ML estimates for possibly hypothetical materials (not simulated directly).

formula & space group & case & method & remark & result \\
\hline
TbPtZn₅ & P4/mmm & - & ML-r2SCAN & 4f levels left out & predicted VBM–CBM gap 0.00 eV \\
CdS (110) (F4̄3m) on V₅Si₃ (101) (I4/mcm) & - & - & ML-r2SCAN+rVV10 & this method failed a lab check & work of separation W_sep 2.14 J m⁻² \\
ScRh/GaP (001) & - & - & ML-r2SCAN & - & specific interfacial energy 0.43 J m⁻² \\
Ta (110) on NaF (110) (rock salt type) & - & - & ML-r2SCAN+rVV10 & this method failed a lab check & work of separation W_sep 0.91 J m⁻² \\
Ag₁₃Sb₅ & P3̄m1 & - & ML-r2SCAN & - & rigidity modulus 16.4 GPa \\
Ba₉YMn₆Sn₄Ge₈ (101) surface & I4/m & - & ML-RPBE & - & RPBE ΔE_ads(*N) -0.34 eV \\
Bi₃Nb₃TeO₁₄ & R3 & - & ML-r2SCAN & - & ΔHf -2.07 eV atom⁻¹ \\
C₂H₂F₃NO & P2₁2₁2₁ & - & ML-r2SCAN+rVV10 & - & ΔHf -1.06 eV atom⁻¹ \\
LaOI (2L) & - & - & ML-r2SCAN+rVV10 & this method failed a lab check & ideal work of separation 0.257 J m⁻² \\
Ti₃Sn₂V(PO₄)₆ & R3 & - & ML-r2SCAN+U & - & me* 28 m0 \\
RbSbSe₂ & R3̄m & - & ML-G0W0 with spin-orbit coupling & - & predicted VBM–CBM gap 1.26 eV \\
AuAlSe₂ & I4̄2d & Va_Se defect & ML-r2SCAN with HSE06 band edges & further charges may be stable & (0/-) acceptor level above the valence band 1.03 eV \\
CaBi₂Ga₂O₇ & R32 & - & ML-r2SCAN & without LO-TO splitting & highest-frequency Γ mode without LO–TO splitting 808 cm⁻¹ \\
Cr2ZrN3 & P-3m1 & (10-12) surface & ML-RPBE & - & RPBE-calculated adsorption energy E_ads for NH 0.08 eV \\
glassy Ge₃₅Si₂₃S₄₂ & - & - & ML-r2SCAN & a learned potential made the glass & DC dielectric constant 11.6 \\
NdCuSrZrSe₄ & I4̄ & Va_Sr defect, in the growth that favours it most & ML-r2SCAN+rVV10 with HSE06 band edges & further charges may be stable & formation energy for EF in the middle of the band gap 0.48 eV \\